Estimates from a network trained on simulations for possibly hypothetical materials (not calculations)

When Pd6GaO8 in Fm-3m is calculated with ML-DFT (r2SCAN), the energy of cohesion is 4.14 eV atom⁻¹.
We ran ML-DFT (r2SCAN) on La3SiAg in Pm-3m, No. 221 and found that its energy of cohesion is 4.21 eV atom⁻¹.
We ran ML-DFT (r2SCAN) on Rb2Ba2Cd2SnO7 in C2/m, No. 12 and found that its energy of cohesion is 4.10 eV atom⁻¹.
We ran ML-DFT (r2SCAN) on BaGa2O6 in P-31m, No. 162 and found that its energy of cohesion is 4.48 eV atom⁻¹.
We ran ML-DFT (r2SCAN) on Sr3Zn4Be2N6 in C2/m, No. 12 and found that its energy of cohesion is 3.85 eV atom⁻¹.
When Y3CoRu2Al3 in P-62m, No. 189 is calculated with ML-DFT (r2SCAN), the energy of cohesion is 4.99 eV atom⁻¹.
When FrZn2In5Se8 in P21 is calculated with ML-DFT (r2SCAN), the energy of cohesion is 3.00 eV atom⁻¹.
When C15H20O3 in P-1, No. 2 is calculated with ML-DFT (r2SCAN), the energy of cohesion is 4.68 eV atom⁻¹.
We ran ML-DFT (r2SCAN) on CeMgAlZnGa4 in Pnma, No. 62 and found that its energy of cohesion is 3.04 eV atom⁻¹.
We ran ML-DFT (r2SCAN) on Ba2Ta5Nb10O32 in R3, No. 146 and found that its energy of cohesion is 6.99 eV atom⁻¹.
We ran ML-r2SCAN+rVV10 on C17H12N2 in P-1, No. 2 and found that its energy of cohesion is 5.37 eV atom⁻¹.
When Sr5GeP2 in P6_3/mmc, No. 194 is calculated with ML-DFT (r2SCAN), the energy of cohesion is 3.38 eV atom⁻¹.